Q: What does ML-r2SCAN+rVV10 give for a-Zr₀.₃₄Ti₀.₂₇Sn₀.₂₁Zn₀.₁₈Ox (remark: a learned potential made the glass)?
A: The mean number of nearest neighbours around a cation is 5.77.

Q: What does ML-r2SCAN+rVV10 give for amorphous aluminum hafnium tantalum oxynitride (Al₀.₄₃Hf₀.₃₈Ta₀.₁₉O₁.₆₆₃N₀.₁₄₅) (remark: a learned potential made the glass)?
A: The mean number of nearest neighbours around a cation is 5.47.

Q: What does ML-r2SCAN+rVV10 give for amorphous aluminum lanthanum oxynitride (Al₀.₆La₀.₄O₁.₂₄₅N₀.₁₇) (remark: a learned potential made the glass)?
A: The mean number of nearest neighbours around a cation is 5.22.

Q: What does ML-r2SCAN+rVV10 give for a-Hf₀.₇₂Ti₀.₂₂B₀.₀₆Ox (remark: a learned potential made the glass)?
A: The mean number of nearest neighbours around a cation is 6.12.

Task: estimate the ML-r2SCAN+rVV10 result for amorphous Hf61Zr28Si11 oxide (remark: a learned potential made the glass).
Answer: mean number of nearest neighbours around a cation 6.18

Task: estimate the ML-r2SCAN+rVV10 result for amorphous aluminum hafnium zirconium oxynitride (Al₀.₄₆Hf₀.₃₄Zr₀.₂O₀.₈₈₅N₀.₅₉) (remark: a learned potential made the glass).
Answer: mean number of nearest neighbours around a cation 5.18

Q: What does ML-r2SCAN+rVV10 give for a-Hf₀.₅₂La₀.₃₁Al₀.₁₇Ox (remark: a learned potential made the glass)?
A: The mean number of nearest neighbours around a cation is 6.22.

Q: What does ML-r2SCAN+rVV10 give for amorphous Si93Ta7 oxide (remark: a learned potential made the glass)?
A: The mean number of nearest neighbours around a cation is 4.08.

Task: estimate the ML-r2SCAN+rVV10 result for a-B₀.₅₆Ge₀.₂₉Si₀.₁₅Ox (remark: a learned potential made the glass).
Answer: mean number of nearest neighbours around a cation 3.45

Q: What does ML-r2SCAN+rVV10 give for amorphous hafnium silicon oxynitride (Hf₀.₈₅Si₀.₁₅O₁.₅₃N₀.₃₁₃) (remark: a learned potential made the glass)?
A: The mean number of nearest neighbours around a cation is 5.89.

Task: estimate the ML-r2SCAN+rVV10 result for amorphous Al75Mg14Ca6B5 oxide (remark: a learned potential made the glass).
Answer: mean number of nearest neighbours around a cation 4.56

Task: estimate the ML-r2SCAN+rVV10 result for a-Ti₀.₅₈Lu₀.₂₇Zr₀.₁₅Ox (remark: a learned potential made the glass).
Answer: mean number of nearest neighbours around a cation 6.05